Estimates from a network trained on simulations (not first-principles results).

Q: What does ML-r2SCAN give for GaScCa₂S₅ in #2 (at 300 kelvin)?
A: The four phonon percent of heat carrying phonons scattering is 10.4.

Q: What does ML-r2SCAN+U give for HgV₂O₉As₂ in #62 (at 300 kelvin)?
A: The four phonon percent of heat carrying phonons scattering is 20.6.

Q: What does ML-r2SCAN+U give for Cr₂SrBaB₆O₁₄ in #2 (at 300 kelvin)?
A: The four phonon percent of heat carrying phonons scattering is 8.8.

Task: estimate the ML-r2SCAN result for KCaH3 in Pm-3m (at 300 K).
Answer: four phonon percent of heat carrying phonons scattering 29.1

Task: estimate the ML-r2SCAN result for GdLa₂SbO₇ in #74 (at 300 kelvin).
Answer: four phonon percent of heat carrying phonons scattering 16.1

Task: estimate the ML-r2SCAN+U result for BIG (Bi₃Fe₅O₁₂) in #2 (at 300 kelvin).
Answer: four phonon percent of heat carrying phonons scattering 13.0

Task: estimate the ML-r2SCAN+U result for MgCuO2 in R-3m (at 300 K).
Answer: four phonon percent of heat carrying phonons scattering 10.8

Task: estimate the ML-r2SCAN+U result for ScFeCuO₄ in #4 (at 300 kelvin).
Answer: four phonon percent of heat carrying phonons scattering 7.2